Rough figures, taken from calculations and perturbed at random.

For the Se–Si complex (Se_{As}–Si_{Ga}) in zinc-blende GaAs (No. 216), approximate HSE06 gives the complex binding energy (Se_{As}[+1] + Si_{Ga}[+1] -> (Se_{As}–Si_{Ga})[+2], > 0 is attractive) as about 0.07 eV.
If you need the complex binding energy (N_{O}[+3] + H_{i}[+1] -> (N_{O}–H_{i})[+4], > 0 is attractive) for N on O's site next to interstitial H in MgO (Fm-3m) (remark: N_O–H_i(+4) may not be converged), approximate PBE0 gives -1.0 eV.
When the N–Na complex (N_{O}–Na_{i}) in α-quartz SiO2 (No. 154) (remark: the host may rearrange around N_O–Na_i(-2); some electrons of N_O–Na_i(-2) may be the host's own; the host may rearrange around Na_i(-1)) is treated with approximate HSE06, the complex binding energy (N_{O}[-1] + Na_{i}[-1] -> (N_{O}–Na_{i})[-2], > 0 is attractive) is -0.42 eV.
In the approximate r2SCAN description of F on O's site next to P on Si's site in Si2N2O (Cmc21) (remark: some electrons of F_O–P_Si(-4) may be the host's own; F_O–P_Si(-4) may not be converged; some electrons of P_Si(-3) may be the host's own), the complex binding energy (F_{O}[-1] + P_{Si}[-3] -> (F_{O}–P_{Si})[-4], > 0 is attractive) is about 1.15 eV.
Based on approximate PBE0, the complex binding energy (Si_{Hf}[+1] + Y_{Hf}[0] -> (Si_{Hf}–Y_{Hf})[+1], > 0 is attractive) for the Si–Y complex (Si_{Hf}–Y_{Hf}) in polar orthorhombic HfO2 (No. 29) (remark: the host may rearrange around Si_Hf–Y_Hf(+1)) is estimated at about 0.12 eV.
[approximate r2SCAN] The complex binding energy (Y_{Al}[0] + Y_{Al}[+1] -> (Y_{Al}–Y_{Al})[+1], > 0 is attractive) for the Y–Y complex (Y_{Al}–Y_{Al}) in w-AlN is -0.20 eV.
Checked the approximate r2SCAN complex binding energy (Li_{Ga}[-1] + Li_{i}[+1] -> (Li_{Ga}–Li_{i})[0], > 0 is attractive) for the Li–Li complex (Li_{Ga}–Li_{i}) in hexagonal GaN and got 1.16 eV.
Q: What is the approximate HSE06 complex binding energy (Fermi energy at mid-gap, > 0 is attractive) for the H–H complex (H_{i}–H_{i}) in HfSiO4 (No. 141)? A: about -0.20 eV.
Within the approximate HSE06 approximation, the complex binding energy (Fermi energy at the valence band edge, > 0 is attractive) for N on B's site next to Si on B's site in h-BN (P63/mmc) (remark: N_B(+2) may not be converged) takes the value about -1.30 eV.
We consider the Ca–Cd complex (Ca_{Ga}–Cd_{Ga}) in hexagonal GaN, for which the approximate HSE06 complex binding energy (Ca_{Ga}[0] + Cd_{Ga}[0] -> (Ca_{Ga}–Cd_{Ga})[0], > 0 is attractive) is 0.0 eV.
The value we adopt for the approximate HSE06 complex binding energy (S_{O}[+2] + N_{i}[+1] -> (S_{O}–N_{i})[+3], > 0 is attractive) of the S–N complex (S_{O}–N_{i}) in m-HfO2 (remark: S_O–N_i(+3) can rearrange into a lower defect; S_O–N_i can rearrange into a lower defect; N_i can rearrange into a lower defect; a level of S_O–N_i may be missing) is 1.03 eV.
[approximate PBE0] The complex binding energy (C_{O}[+2] + Ca_{Al}[-1] -> (C_{O}–Ca_{Al})[+1], > 0 is attractive) for C on O's site next to Ca on Al's site in alpha-Al2O3 (R-3c) is 2.39 eV.
Going by approximate HSE06, the complex binding energy (Fermi energy at the valence band edge, > 0 is attractive) for a tin divacancy (V_{Sn}–V_{Sn}) in tetragonal SnO (remark: the host may rearrange around v_Sn–v_Sn(-2)) should be about 0.52 eV.
Result for Mg on Ga's site next to Se on As's site in zinc-blende GaAs (F-43m), approximate HSE06 level, complex binding energy (Fermi energy at the conduction band edge, > 0 is attractive): about 0.33 eV.
Evaluating the complex binding energy (V_{Si}[-4] + Li_{i}[+1] -> (V_{Si}–Li_{i})[-3], > 0 is attractive) for a vacancy of Si next to interstitial Li in α-quartz SiO2 (P3221) (remark: the atom fills the vacancy; v_Si–Li_i(-3) may not be converged; v_Si(-4) may not be converged) with approximate r2SCAN gives 5.89 eV.
Result for the Al–S complex (Al_{C}–S_{C}) in cubic diamond (C), approximate HSE06 level, complex binding energy (Fermi energy at mid-gap, > 0 is attractive): about 2.52 eV.
Approximate r2SCAN puts the complex binding energy (V_{O}[+2] + H_{i}[-1] -> (V_{O}–H_{i})[+1], > 0 is attractive) for a vacancy of O next to interstitial H in cubic Y2O3 (Ia-3) (remark: the atom fills the vacancy) at 2.92 eV.
